Estimates for ideal, clean interfaces

Within ML-predicted r2SCAN+rVV10, the YNi2 (111)/Mg2Si (111) interface (remark: this method failed a lab check: work of separation) is found to have a work of separation of 2.64 J/m².
the Ni3Si (110)/Cs2GeF6 (110) interface was studied in ML-predicted r2SCAN+rVV10 (remark: this method failed a lab check: work of separation), where its work of separation equals 0.57 J/m².
Within ML-predicted r2SCAN+rVV10, the Mg (0001)/NaF (100) interface (remark: this method failed a lab check: work of separation) is found to have a work of separation of 0.23 J/m².
Cu(001) on HfSi(111) (FeB structure) was studied in ML-predicted r2SCAN+rVV10 (remark: this method has passed no lab check, and failed one on pairs that react), where its work of separation equals 3.01 J/m².
Ru (0001) on MoC (10−11) was studied in ML-predicted r2SCAN+rVV10 (remark: this method has passed no lab check, and failed one on pairs that react), where its work of separation equals 4.66 J/m².
Pnma IrSi(010) on P63/mmc Ho(0001) was studied in ML-predicted r2SCAN+rVV10, where its work of separation equals 4.03 J/m².
Within ML-predicted r2SCAN+rVV10, I41md NbP(001) on Pm-3n Mo3Ge(100) is found to have a work of separation of 4.87 J/m².
Within ML-predicted r2SCAN+rVV10, Sr (001) on B-terminated VB2 (0001) (remark: this method has passed no lab check, and failed one on pairs that react) is found to have a work of separation of 2.61 J/m².
Within ML-predicted r2SCAN+rVV10, the TaB (010)/CaTi2O4 (021) interface is found to have a work of separation of 3.86 J/m².
Within ML-predicted r2SCAN+rVV10, F-43m BN(110) on F-43m TmNiSb(110) is found to have a work of separation of 1.43 J/m².
Within ML-predicted r2SCAN+rVV10, P4/nmm Ba2OTe(001) on Fm-3m KF(100) is found to have a work of separation of 0.27 J/m².
the SmRh (100)/BP (110) interface was studied in ML-predicted r2SCAN+rVV10 (remark: this method failed a lab check: work of separation), where its work of separation equals 3.19 J/m².